| Compound | Theory | Remark | Result |
|---|---|---|---|
| interface of GaSb₀.₉₃₇₅As₀.₀₆₂₅ with InP, coherently strained to (110)-oriented In₀.₅Al₀.₅As | ML-HSE06+SOC | this method failed a lab check | valence band discontinuity ΔE_v (positive if higher in GaAs₀.₀₆₂₅Sb₀.₉₃₇₅) 1.26 eV |
| interface of Cd₀.₁₈₇₅Mg₀.₈₁₂₅S₀.₅Te₀.₅ with GaSb₀.₈₇₅As₀.₁₂₅, coherently strained to (001)-oriented GaAs₀.₁₈₇₅Sb₀.₈₁₂₅ | ML-HSE06+SOC | this method failed a lab check | valence band discontinuity ΔE_v (positive if higher in Cd₀.₁₈₇₅Mg₀.₈₁₂₅S₀.₅Te₀.₅) -1.53 eV |
| In0.875Al0.125P/MgS0.5625Te0.4375 on InP(001) | ML-HSE06+SOC | this method failed a lab check | valence band discontinuity ΔE_v (positive if higher in In₀.₈₇₅Al₀.₁₂₅P) 0.35 eV |
| interface of GaP with In₀.₄₃₇₅Al₀.₅₆₂₅As₀.₃₇₅P₀.₆₂₅, coherently strained to (001)-oriented GaAs | ML-HSE06+SOC | this method failed a lab check | valence band discontinuity ΔE_v (positive if higher in GaP) 0.25 eV |
| interface of Hg₀.₁₂₅Zn₀.₈₇₅S₀.₂₅Te₀.₇₅ with Ga₀.₇₅Al₀.₂₅Sb, coherently strained to (001)-oriented GaSb | ML-HSE06+SOC | this method failed a lab check | valence band discontinuity ΔE_v (positive if higher in Hg₀.₁₂₅Zn₀.₈₇₅S₀.₂₅Te₀.₇₅) -0.61 eV |
| interface of Ga₀.₈₇₅Al₀.₁₂₅As with AlP, coherently strained to (001)-oriented GaAs | ML-HSE06+SOC | this method failed a lab check | valence band discontinuity ΔE_v (positive if higher in Al₀.₁₂₅Ga₀.₈₇₅As) 0.86 eV |
| interface of AlAs with AlSb₀.₁₈₇₅As₀.₈₁₂₅, coherently strained to (001)-oriented In₀.₂₅Ga₀.₇₅As | ML-HSE06+SOC | this method failed a lab check | valence band discontinuity ΔE_v (positive if higher in AlAs) -0.25 eV |
| interface of Ga₀.₇₅In₀.₂₅As with GaP₀.₀₆₂₅As₀.₉₃₇₅, coherently strained to (110)-oriented InP | ML-HSE06+SOC | this method failed a lab check | valence band discontinuity ΔE_v (positive if higher in In₀.₂₅Ga₀.₇₅As) -0.05 eV |
| interface of GaSb₀.₆₈₇₅As₀.₃₁₂₅ with AlAs, coherently strained to (001)-oriented InAs | ML-HSE06+SOC | this method failed a lab check | valence band discontinuity ΔE_v (positive if higher in GaAs₀.₃₁₂₅Sb₀.₆₈₇₅) 0.78 eV |
| Al0.375Ga0.625As/Al0.6875Ga0.3125As on Ge(110) | ML-HSE06+SOC | this method failed a lab check | valence band discontinuity ΔE_v (positive if higher in Al₀.₃₇₅Ga₀.₆₂₅As) 0.19 eV |
| interface of In₀.₆₂₅Ga₀.₃₇₅As₀.₆₈₇₅P₀.₃₁₂₅ with Al₀.₄₃₇₅In₀.₅₆₂₅As, coherently strained to (110)-oriented In₀.₅Al₀.₅As | ML-HSE06+SOC | this method failed a lab check | valence band discontinuity ΔE_v (positive if higher in In₀.₆₂₅Ga₀.₃₇₅As₀.₆₈₇₅P₀.₃₁₂₅) 0.11 eV |
| Al0.875Ga0.125Sb/In0.5Al0.5As0.0625P0.9375 on InAs(110) | ML-HSE06+SOC | this method failed a lab check | valence band discontinuity ΔE_v (positive if higher in Al₀.₈₇₅Ga₀.₁₂₅Sb) 0.67 eV |